At the ML-HSE06 + SOC level, an In₀.₃₁₂₅Al₀.₆₈₇₅As/In₀.₂₅Al₀.₇₅As₀.₂₅Sb₀.₇₅ heterostructure grown on InP(001) (remark: this method failed a lab check) shows a VBO (In₀.₃₁₂₅Al₀.₆₈₇₅As relative to In₀.₂₅Al₀.₇₅As₀.₂₅Sb₀.₇₅) of -0.75 eV.